Surrogate-model predictions

Calculations on a Mo_Ga-P_Ga pair in wurtzite GaN with ML-estimated DFT-HSE06 yield a binding energy of the complex (positive if bound) for (Mo_Ga–P_Ga)⁰ from Mo_Ga⁰ + P_Ga⁰ of 0.71 eV.
Calculations on a Be_Si-N_i pair in 4H-SiC with surrogate DFT-HSE06 (remark: shallow levels aren't counted) yield a (−1/−2) level relative to the valence band maximum of 2.58 eV.
Calculations on a C_N-In_Si pair in sinoite (Si2N2O) with estimated DFT-HSE06 yield a binding energy of the complex (positive if bound) for (C_N–In_Si)⁻¹ from C_N⁰ + In_Si⁻¹ of -0.05 eV.
Calculations on a Ba_Hf-Ta_Hf pair in HfZrO4 in Pc (an ordered alloy) with estimated DFT-HSE06 yield a binding energy of the complex (positive if bound) for (Ba_Hf–Ta_Hf)⁻⁵ from Ba_Hf⁻² + Ta_Hf⁻³ of -0.48 eV.